Machine-learning estimates, not calculations

| compound | space group | case | theory | result |
|---|---|---|---|---|
| InGaZnO4 | P2/m | first-neighbour pair formed by the O vacancy and Zr at a site normally held by In, an ordered alloy | surrogate HSE06 | binding energy for E_F pinned at the valence band's top -0.55 eV |
| zircon, ZrSiO4 | - | complex of B replacing a Zr atom and a W atom occupying a Zr site | ML-HSE06 | binding energy of the complex formed via B_Zr(-1) + W_Zr(-1) → B_Zr–W_Zr(-2) 0.17 eV |
| wurtzite ZnO | - | substitutional As on the O site directly beside the O interstitial | surrogate HSE06 | binding energy for As_O(-1) + O_i(0) → As_O–O_i(-1) 0.16 eV |
| sapphire (Al2O3) | - | one O atom in an interstitial position next to interstitial Cu | ML-HSE06 | binding energy (positive if they attract) (Fermi level at the valence band's top) -0.92 eV |
| wurtzite GaN | P63mc | Li_Ga-Sn_Ga complex | surrogate HSE06 | association energy for Li_Ga(-1) + Sn_Ga(+1) → Li_Ga–Sn_Ga(0) 0.63 eV |
| cubic diamond (C) | - | O at an interstitial site adjacent to Li at an interstitial site | ML-HSE06 | binding energy (positive if they attract) (Fermi level at mid-gap) 1.48 eV |
| 4H-SiC | - | Ag on C's site next to Te on C's site | surrogate HSE06 | binding energy of the complex formed via Ag_C(-2) + Te_C(0) → Ag_C–Te_C(-2) 1.47 eV |
| 2H-WS2 | - | interstitial F next to interstitial S | ML-predicted HSE06 | charge-neutral pair binding energy 0.27 eV |
| zinc-blende SiGe | - | vanadium at an interstitial site paired with Sn at the Ge position, atomically ordered alloy | estimated HSE | binding energy for (Sn_Ge-vanadium_i) (q = +1) from Sn_Ge (q = 0) + vanadium_i (q = +1) (energy cost of separating the pair) 0.2 eV |
| bixbyite In2O3 | - | C substituting for O in the first coordination shell of the Cd_In substitutional defect | surrogate HSE06 | binding energy evaluated at the host's own trapped hole's level 2.4 eV |
| Si (silicon) | - | vanadium interstitial paired with the hydrogen interstitial | estimated HSE06 | binding energy E_b ((H_i–vanadium_i)⁺¹ from H_i⁰ + vanadium_i⁺¹, isolated defects minus complex) 1.86 eV |
| h-BN | P63/mmc | interstitial Cu atom directly beside a single Sc atom replacing B | ML-predicted HSE06 | binding energy for Sc_B(0) + Cu_i(+2) → Sc_B–Cu_i(+2) 1.02 eV |
| monoclinic ZrO2 | P21/c | Nb on Zr's site next to Ta on Zr's site | ML-HSE06 | binding energy evaluated at the conduction band's bottom 0.09 eV |
| litharge-type SnO | - | Ti_Sn substitution beside substitutional silicon on the oxygen sublattice | ML-estimated HSE06 | binding energy (positive if they attract) (Fermi level at the conduction band's bottom) 0.22 eV |
| zinc-blende GaAs | - | Ca occupying one Ga site paired with one C atom in an interstitial position at nearest-neighbour distance | ML-HSE06 | equilibrium binding energy at the conduction band's bottom 0.14 eV |
| wurtzite AlN | P63mc | As substituting for N next to Sn in place of one Al atom | ML-estimated HSE06 | binding energy (positive if they attract) (As_N(+2) + Sn_Al(+1) → As_N–Sn_Al(+3)) -0.9 eV |
| bixbyite Y2O3 | - | C on Y's site next to Cl on O's site | ML-estimated HSE06 | binding energy for C_Y(-4) + Cl_O(0) → C_Y–Cl_O(-4) 3.21 eV |
| monoclinic Ga2O3 | - | complex of Mo substituting for Ga and the Be_Ga substitutional defect at nearest-neighbour separation | surrogate HSE06 | stabilization energy of the pair in Be_Ga(-1) + Mo_Ga(+2) → Be_Ga–Mo_Ga(+1) 0.97 eV |
| hexagonal La2O3 | - | O interstitial with the Sc_La substitutional defect as its nearest neighbour | ML-predicted HSE06 | energy released by the reaction Sc_La(0) + O_i(0) → Sc_La–O_i(0) 0.27 eV |
| cubic Sc2O3 | - | nearest-neighbour pair of N substituting for O and one W atom in place of a host Sc atom | estimated HSE06 | energy lowering upon pairing, N_O(-1) + W_Sc(-1) → N_O–W_Sc(-2) 0.38 eV |
| zinc-blende GaSb | - | Ni interstitial beside La substituting for Ga | ML-estimated HSE06 | neutral binding energy 0.11 eV |
| fluorite CeO2 | - | substitutional Sn on the Ce sublattice beside substitutional Nb on the Ce sublattice | surrogate HSE06 | binding energy (positive if they attract) (Nb_Ce(+1) + Sn_Ce(0) → Nb_Ce–Sn_Ce(+1)) 0.32 eV |
| α-quartz SiO2 | P3221 | vacancy of O next to interstitial F | estimated HSE06 | complex binding energy, v_O(0) + F_i(-1) → v_O–F_i(-1) 0.49 eV |
| rutile TiO2 | - | potassium substituting for titanium paired with tungsten substituting for titanium | estimated HSE06 | binding energy (positive if they attract) (K_Ti(-1) + W_Ti(+2) → K_Ti–W_Ti(+1)) 0.32 eV |